Surrogate-model predictions

Interstitial Cl next to interstitial Cu in 2H-MoS2 [P63/mmc] was studied in estimated HSE06, where its binding energy of the complex (energy released on pairing) for (Cl_i–Cu_i)[2+] from Cl_i[1+] + Cu_i[1+] equals -0.11 eV.
The Sc–F complex (Sc_Ga–F_i) in IGZO (InGaZnO4) [P2/m] (atomically ordered alloy) was studied in ML-estimated HSE06, where its binding energy of the complex (energy released on pairing) for Fermi energy at the valence band edge equals 0.41 eV.
Within ML-predicted HSE06, the Pt–Sn complex (Pt_Ge–Sn_Ge) in alpha-germanium is found to have a binding energy of the complex (energy released on pairing) for Fermi energy at mid-gap of 0.18 eV.
Within ML-estimated HSE06, the vacancy–O complex (V_Si–O_i) in sinoite (disilicon dinitride oxide) is found to have a binding energy of the complex (energy released on pairing) for (V_Si–O_i)[4−] from V_Si[2−] + O_i[2−] of -0.55 eV.